Predictions of a model fitted to DFT for materials that may not exist (not simulated directly):

La2H5Cd2N5O8S2 (P-1) by ML-r²SCAN+rVV10 shifted to the HSE06 gap => limiting efficiency of a 0.5-micrometre-thick solar cell based on the direct absorption spectrum 0.0 %